Rough figures, taken from calculations and perturbed at random

{"compound": "wurtzite gallium(III) nitride", "system": "pair made of the H interstitial and the H interstitial", "method": "approximate DFT-HSE06", "Eb for neutral defects (positive if bound) [eV]": 2.02}
{"compound": "monoclinic zirconium dioxide", "system": "pair made of a vacant Zr site and F on the O site", "method": "approximate DFT-HSE06", "remark": "F_O–v_Zr can rearrange into a lower defect; v_Zr can rearrange into a lower defect", "Eb for Fermi energy at the conduction band edge (positive if bound) [eV]": 1.32}